Crystal; Space group; Functional; Remark; Predicted least direct gap slope with log volume [eV]
YbBi2O4Br; #123; ML-r2SCAN; -; -0.79
YNb3Fe4O12; #204; ML-r²SCAN+U; -; 2.35
Al11GeSb5P6; #146; ML-r²SCAN+rVV10; -; 1.44
Pr2Na2Ti3O10; #139; ML-r2SCAN; 4f levels left out; -0.96
Al8In3GaP12; #1; ML-r²SCAN+rVV10; -; 1.22
CaTi2Zn3Sn2O12; #65; ML-r²SCAN+U; -; -1.89
Ag2CdS2; #14; ML-r2SCAN; -; -1.21
Ti3O5F; #2; ML-r²SCAN+U; -; 2.78
MgGaAlS4; I-4; ML-r2SCAN; -; -3.64
NiSO4; Cmcm; ML-r²SCAN+U; -; -2.42
Ba4Al6O12S; #217; ML-r2SCAN; -; -4.81
Ba3NiP4O14; #12; ML-r²SCAN+U; -; -2.09